Rough figures, taken from calculations and perturbed at random.

In this work, the top of the highest hop in which the guest moves for Fe migration by the vacancy mechanism in GaSb (F-43m, zinc-blende, on Ga's site, paired with a vacancy of Ga, charge -3, unpaired electrons: 5) at the approximate r²SCAN level is 0.91 eV.
The top of the highest hop in which the guest moves that approximate HSE assigns to the Ti–vacancy pair moving on the Sn sublattice in rutile SnO₂ (q=-4) is 2.15 eV.
Q: What is the approximate HSE top of the highest hop in which the guest moves for the Cl–vacancy pair moving on the O sublattice in zircon-type ZrSiO₄ (q=+1) (remark: At the highest saddle the closed shell isn't the lowest electronic state)? A: 3.6 eV.
If you need the top of the highest hop in which the guest moves for the Au–vacancy pair moving on the Co sublattice in hcp Co, approximate r²SCAN gives about 1.10 eV.
As for the Be–vacancy pair moving on the Ga sublattice in β-Ga₂O₃ (q=-4) (remark: The guest and the vacancy have formal charges of one sign, so they may repel, and be kept together only by the definition), the top of the highest hop in which the guest moves with approximate r²SCAN comes out at 2.14 eV.
Property: top of the highest hop in which the guest moves; system: Ga migration by the vacancy mechanism in ZrN (Fm-3m, rock-salt, on Zr's site, paired with a vacancy of Zr) (remark: The lowest form has the vacancy as far from the guest as the definition allows, so they may repel, and be kept together only by the definition); approximate r²SCAN value: about 1.58 eV.
For the N–vacancy pair moving on the O sublattice in α-quartz SiO₂ (q=+1) (remark: r2SCAN's barrier changed by -0.33 eV from the smaller supercell to the larger, so it may not be converged in the cell's size; In r2SCAN a form with the empty site further from the guest, or the host further rearranged, lies up to 1.1 eV below the lowest compact form; The r2SCAN search in 72 sites also met a path whose top is at only about 3.4 eV), the top of the highest hop in which the guest moves expected from approximate r²SCAN is 3.59 eV.
For reference, the approximate HSE top of the highest hop in which the guest moves for the Ga–vacancy pair moving on the Al sublattice in AlAs (q=-3) is about 2.0 eV.
